Estimated by a model fitted to DFT

{"compound": "Ta(100)/V3B2(100) stack", "method": "ML-estimated r²SCAN+rVV10", "work of separation [J/m²]": 5.26}
{"compound": "PdAs2(100)/cubic ZrO2(111) stack", "method": "ML-estimated r²SCAN+rVV10", "remark": "this method failed a lab check: work of separation", "work of separation [J/m²]": 0.68}
{"compound": "Fe(110)/Si-ended caesium chloride-type RuSi(111) interface", "method": "ML-estimated r²SCAN+rVV10", "remark": "this method has passed no lab check, and failed one on pairs that react", "work of separation [J/m²]": 3.92}
{"compound": "Rh(111)/AlF3(10-14) stack", "method": "ML-estimated r²SCAN+rVV10", "remark": "this method failed a lab check: work of separation", "work of separation [J/m²]": 0.52}
{"compound": "YRh2(111)/NaCl(100) stack", "method": "ML-estimated r²SCAN+rVV10", "remark": "this method failed a lab check: work of separation", "work of separation [J/m²]": 0.76}
{"compound": "BaWO4(001)/Pb2OClF(010) stack", "method": "ML-estimated r²SCAN+rVV10", "work of separation [J/m²]": 0.53}
{"compound": "Ni2B(211)/Nb3Pt(100) stack", "method": "ML-estimated r²SCAN+rVV10", "work of separation [J/m²]": 4.55}
{"compound": "PdGa(110)/Ta(100) stack", "method": "ML-estimated r²SCAN+rVV10", "work of separation [J/m²]": 3.93}
{"compound": "VIr3(110)/TiTe2(0001) stack", "method": "ML-estimated r²SCAN+rVV10", "work of separation [J/m²]": 1.89}
{"compound": "Ir(111) on Si-ended Mo3Si(110) (A15 structure)", "method": "ML-estimated r²SCAN+rVV10", "remark": "this method has passed no lab check, and failed one on pairs that react", "work of separation [J/m²]": 4.87}
{"compound": "Ge2ON2(010)/YCrO3(110) stack", "method": "ML-estimated r²SCAN+rVV10", "work of separation [J/m²]": 2.44}
{"compound": "ZrRh3(111)/Si(110) stack", "method": "ML-estimated r²SCAN+rVV10", "remark": "this method failed a lab check: work of separation", "work of separation [J/m²]": 4}